## YbNbO4 (C2/c)
ML-r²SCAN results
hole effective mass m_p*: 4.5 mₑ